Neural-network predictions for real and hypothetical materials (not calculations).

With ML-r2SCAN meta-GGA, we obtain for SrZnZrO4 (Imma) a r2SCAN band gap without spin-orbit coupling of 3.21 eV.
Calculations on Ba₂P₂TeO₉ (P1̄, no. 2) with ML-r2SCAN meta-GGA yield a r2SCAN band gap without spin-orbit coupling of 4.26 eV.
Calculations on Ca₂ScAlSe₅ (Cmc2₁, no. 36) with ML-r2SCAN meta-GGA yield a r2SCAN band gap without spin-orbit coupling of 1.92 eV.
With ML-r2SCAN meta-GGA, we obtain for CH₆KPO (Pbcm, no. 57) a r2SCAN band gap without spin-orbit coupling of 4.84 eV.
Calculations on CaHfGeO₅ (C2/c, no. 15) with ML-r2SCAN meta-GGA yield a r2SCAN band gap without spin-orbit coupling of 4.55 eV.
Calculations on CeMgBr₆ (P3̄1m, no. 162) with ML-r2SCAN meta-GGA yield a r2SCAN band gap without spin-orbit coupling of 1.22 eV.
With ML-r2SCAN meta-GGA, we obtain for Tl₂Hg₃F₈ (C2/m, no. 12) a r2SCAN band gap without spin-orbit coupling of 2.21 eV.
With ML-r2SCAN meta-GGA, we obtain for Sr₃Mg₄Be₂P₆ (Ibam, no. 72) a r2SCAN band gap without spin-orbit coupling of 1.26 eV.
Calculations on Ba₂Sr₃MgZr₃S₈O₄ (P3m1, no. 156) with ML-r2SCAN meta-GGA yield a r2SCAN band gap without spin-orbit coupling of 1.67 eV.
With ML-r2SCAN meta-GGA, we obtain for Cs3NaSe2 (Ibam) a r2SCAN band gap without spin-orbit coupling of 2.39 eV.
With ML-r2SCAN meta-GGA, we obtain for B₁₄H₁₆N₂Se₄ (C2/c, no. 15) a r2SCAN band gap without spin-orbit coupling of 3.36 eV.
With ML-r2SCAN meta-GGA, we obtain for CsBe₄As₃ (P4/mmm, no. 123) a r2SCAN band gap without spin-orbit coupling of 0.89 eV.